* (001) calcium fluoroberyllate surface (No. 88): ML-r2SCAN meta-GGA energy of occupied surface states above the valence band maximum 0.34 eV